Machine-learning estimates, not calculations

crystal; case; functional; remark; transition level above valence band (+5/+3) [eV]
monoclinic gallium sesquioxide; complex formed by Te replacing O and a H interstitial; ML-estimated HSE06; shallow levels aren't counted; 0.63